Cu$_7$O$_{32}$RuV$_8$ (P1)
functional: ML-r2SCAN+U
estimated energy band gap: 0.31 eV

ScNbO4 (P2/c)
functional: ML-r2SCANh
high-frequency relative permittivity: 4.67

crystalline Nb$_3$W/amorphous HfSiO$_4$ stack, interfacial oxygen 7 nm⁻²
functional: ML-r2SCAN
remark: a learned potential made the glass
work of adhesion W$_{ad}$ for rigid separation: 1.70 J m-2

AlBr$_9$In$_2$ (P321)
functional: ML-HSE06
high-frequency relative permittivity: 3.37

amorphous titanium lanthanum silicon oxide (Ti$_{0.48}$La$_{0.34}$Si$_{0.18}$O$_{1.83}$)
functional: ML-r2SCAN
remark: a learned potential made the glass
formation energy E$_f$: -3.26 eV atom⁻¹

BiCsO$_2$ (Pbcm)
functional: ML-r2SCAN
formation energy from the elements: -1.45 eV atom⁻¹

SrZr$_x$Ge$_{1-x}$O$_3$ (x = 0.75)/BaTiO$_3$ heterojunction on SrZr$_{0.75}$Ge$_{0.25}$O$_3$(001)
functional: an ML model of a dielectric-dependent hybrid with spin–orbit coupling
remark: this method failed a lab check
valence band step from the second layer to the first layer: -0.79 eV

1L-MoSSe (S side down)/Ti(10-11) interface
functional: ML-r2SCAN+rVV10 with HSE06 band edges
remark: this method failed a lab check
n-SBH: 0.98 eV

Ag$_3$Ni$_3$O$_{23}$V$_4$Y$_6$Zr$_2$ (P-1)
functional: ML-r2SCAN+U
remark: without LO-TO splitting
ω$_{max}$(Γ): 702 cm^-1

CaNaO$_4$V (Cmcm)
functional: ML-r2SCAN
shear modulus of elasticity: 37.5 GPa

CoNi$_4$Ti (F-43m)
functional: ML-r2SCAN
bulk modulus B$_0$: 208 GPa

In$_4$Sr$_5$Y$_4$ (I4/m)
functional: ML-r2SCAN
bulk resistivity at room temperature: 153 μΩ·cm

BaCCaO$_6$Si (P2$_1$/m)
functional: ML-r2SCAN
hole effective mass: 3.7 mₑ

Ag$_3$Cu$_4$Se$_4$Si$_6$ (Cmcm)
functional: ML-r2SCAN
bulk modulus B$_0$: 74 GPa

AgNpS3 (R3c)
functional: ML-HSE06
estimated energy band gap: 0.75 eV

Au$_3$Bi$_2$InO$_{18}$Sc$_6$ (Amm2), (015) face
functional: ML-r2SCAN
VBM depth below vacuum: 6.05 eV